Surrogate-model predictions

We ran ML-predicted HSE06 hybrid DFT on a Na–Na defect pair (Na_In–Na_In) in bixbyite In2O3 [Ia-3, no. 206] and found that its pairing energy (Na_In^{-2} + Na_In^{-1} ⇌ (Na_In-Na_In)^{-3}, energy released on pairing) is -0.17 eV.
When Ag on Si's site next to interstitial Be in 3C-SiC [F-43m] is calculated with ML-predicted HSE06 hybrid DFT (remark: shallow levels aren't counted), the (+1/0) CTL above the VBM is 0.42 eV.
When a Cu–Co defect pair (Cu_i–Co_C) in C [Fd-3m, no. 227] is calculated with surrogate HSE06 hybrid DFT (remark: shallow levels aren't counted), the (−1/−2) CTL above the VBM is 5.29 eV.
We ran ML-estimated HSE06 hybrid DFT on a Zn–In defect pair (Zn_Al–In_Al) in w-AlN (remark: shallow levels aren't counted) and found that its (+1/0) CTL above the VBM is 0.11 eV.